Estimated by a model fitted to DFT

monoclinic ZrO2, nearest-neighbor pair of Ta on the Zr site and Sr in place of one Zr atom by ML-estimated HSE06 (remark: shallow levels aren't counted) -> +2/+1 level relative to the VBM 0.43 eV
4H-SiC (P63mc), O occupying one C site next to a single Ag atom replacing C by estimated HSE06 (remark: shallow levels aren't counted) -> position of the +2/+1 level above the VBM 0.58 eV
theta-Al2O3, Mo substituting for Al and the Co interstitial side by side by ML-HSE06 (remark: shallow levels aren't counted) -> +1/0 thermodynamic level (from VBM) 4.71 eV
wurtzite ZnO, substitutional Ti on the Zn sublattice beside substitutional Hf on the Zn sublattice by surrogate HSE06 (remark: shallow levels aren't counted) -> transition level above valence band (+4/+3) 1.47 eV
diamond-cubic Ge, nearest-neighbour pair of one Ga atom in place of a host Ge atom and Zn occupying one Ge site by ML-predicted HSE06 (remark: shallow levels aren't counted) -> transition level above valence band (-1/-2) 0.27 eV
tetragonal SrTiO3, germanium on the strontium site paired with a tin atom occupying a titanium site by ML-estimated HSE06 (remark: shallow levels aren't counted) -> transition level above valence band (+2/0) 2.3 eV
monoclinic HfO2, Fe at a site normally held by Hf with the Li-on-Hf substitution as its nearest neighbour by ML-estimated HSE06 (remark: shallow levels aren't counted) -> E(-4/-5) − E_VBM 4.15 eV
α-CaF2, Ba_Ca-V_Ca pair by ML-predicted HSE06 (remark: shallow levels aren't counted) -> -1/-2 level relative to the VBM 2.14 eV
β-Ga2O3, substitutional In on the Ga site and Li on the Ga sublattice on neighbouring sites by surrogate HSE06 (remark: shallow levels aren't counted) -> transition level above valence band (0/-1) 1.36 eV
wurtzite AlN, Mo occupying one Al site and the N monovacancy side by side by estimated HSE06 (remark: shallow levels aren't counted) -> 0/-1 level, VBM-referenced 4.15 eV
anatase TiO2, N occupying one O site paired with Ge on the Ti sublattice at nearest-neighbour distance by ML-predicted HSE06 (remark: shallow levels aren't counted) -> ε(+7/+5) referenced to the valence band edge 1.3 eV
alpha-SnO, Mn on Sn's site next to a vacancy of O by ML-HSE06 (remark: shallow levels aren't counted) -> location of ε(+2/+1) above the valence band edge 0.03 eV
Si-I, interstitial Li next to interstitial Li by surrogate HSE06 (remark: shallow levels aren't counted) -> +2/0 thermodynamic level (from VBM) 0.96 eV
wurtzite BeO (P63mc), Zr_Be substitution beside Si on the Be site by estimated HSE06 (remark: shallow levels aren't counted) -> transition level for -2/-4 relative to the VBM 9.1 eV
wurtzite GaN, Sc on the Ga sublattice and a single N interstitial side by side by surrogate HSE06 (remark: shallow levels aren't counted) -> transition level above valence band (0/-1) 2.44 eV
zinc-blende InP (F-43m), O on P's site next to a vacancy of P by estimated HSE06 (remark: shallow levels aren't counted) -> position of the +2/0 level above the VBM 0.74 eV
diamond, nearest-neighbour pair of the B_C substitutional defect and one Sr atom in place of a host C atom by surrogate HSE06 (remark: shallow levels aren't counted) -> transition level for +1/0 relative to the VBM 1.88 eV
2H-MoS2 (P63/mmc), interstitial Fe and one O atom in an interstitial position on neighbouring sites by ML-predicted HSE06 (remark: shallow levels aren't counted) -> transition level above valence band (+2/+1) 0.43 eV
zircon, ZrSiO4, Ge_Zr substitution paired with the zirconium vacancy by estimated HSE06 (remark: shallow levels aren't counted) -> transition level above valence band (-2/-4) 2.09 eV
rock-salt MgO, complex of the H_i defect and interstitial F at nearest-neighbour separation by ML-HSE06 (remark: shallow levels aren't counted) -> E(+2/+1) − E_VBM 0.13 eV
α-quartz SiO2, complex of the Hf-on-Si substitution and Ba substituting for Si at nearest-neighbour separation by surrogate HSE06 (remark: shallow levels aren't counted) -> position of the +2/+1 level above the VBM 0.51 eV
beta-Si3N4 (P63/m), interstitial N with substitutional B on the Si site as its nearest neighbour by ML-HSE06 (remark: shallow levels aren't counted) -> energy of the 0/-1 transition above the valence band top 2.68 eV
zinc-blende CdTe, complex of an Ag_Cd substitution and Mg replacing a Cd atom by ML-HSE06 (remark: shallow levels aren't counted) -> 0/-1 level, VBM-referenced 0.18 eV